Output of a DFT surrogate for real and hypothetical materials (not simulated directly).

At the ML-r2SCAN+rVV10 level, cubic Pt(111)/tetragonal Ga2AsP(112) [zincblende (110)] (remark: this method failed a lab check) shows a work of separation of 2.67 J/m².